Estimates for ideal, clean interfaces

[ML-r²SCAN+rVV10] Pbcm TlF(100) on P21/m HfSe3(001): work of separation = 0.3 J/m²